Rough figures, taken from calculations and perturbed at random

Formula; Space group; System; Method; Remark; Result
germanium; -; vacancy of Ge next to a vacancy of Ge; approximate HSE06; -; binding energy (positive if they attract) (v_Ge(-2) + v_Ge(-1) → v_Ge–v_Ge(-3)) 1.1 eV
monoclinic HfO2; P21/c; missing oxygen atom; approximate HSE06; -; transition level above valence band (+2/+1) 2.95 eV
monoclinic Ga2O3; -; nearest-neighbor pair of Li in place of one Ga atom and Fe on the Ga site; approximate HSE06; -; binding energy of the pair in charge state -1 0.37 eV
4H-SiC; P63mc; P occupying one Si site next to one N atom in an interstitial position; approximate HSE06; -; transition level below conduction band (+2/+1) 2.79 eV
wurtzite AlN; -; Y replacing an Al atom next to Zn at an Al site; approximate HSE06; -; transition level below conduction band (+1/0) 5.26 eV
wurtzite GaN; -; In-on-Ga substitution next to a single N vacancy; approximate HSE06; -; (+3/+2) level measured from the valence band maximum 0.31 eV
corundum (Al2O3); -; C-on-Al substitution next to substitutional Mg on the Al site; approximate HSE06; "C_Al–Mg_Al(-4) has rearranged away from the named sites; the host may rearrange around C_Al–Mg_Al(-4); C_Al–Mg_Al(-4) may not be converged; C_Al–Mg_Al(-5) has rearranged away from the named sites; the host may rearrange around C_Al–Mg_Al(-5); some electrons of C_Al–Mg_Al(-5) may be the host's own; C_Al–Mg_Al(-5) may not be converged"; -4/-5 transition level relative to the CBM (downward) 0.36 eV